# Predictions of a model fitted to DFT for known or invented materials (not first-principles results)

Within ML-r2SCAN+rVV10, Sr2EuGa3Te3Se4 (P-3m1) is found to have a predicted band gap E_g of 0.0 eV.
Ir6SnEr (P4/mmm) was studied in ML-r²SCAN (remark: 4f levels left out), where its predicted band gap E_g equals 0.0 eV.
leucite-type AlTlSi2O6 was studied in ML-r²SCAN, where its predicted band gap E_g equals 4.8 eV.
KS2O6 (R3) was studied in ML-r2SCAN+rVV10, where its predicted band gap E_g equals 4.7 eV.
Within ML-r2SCAN+rVV10, Ag6CaGe2 (P4/mmm) is found to have a predicted band gap E_g of 0.0 eV.
Hg3Se2Te (P3) was studied in ML-r2SCAN+rVV10, where its predicted band gap E_g equals 0.0 eV.
Within ML-r²SCAN, Bi2Sc2S (R-3m) is found to have a predicted band gap E_g of 0.0 eV.
Within ML-r2SCAN+rVV10, C8H14Br2N2O2 (P2_1/c) is found to have a predicted band gap E_g of 4.0 eV.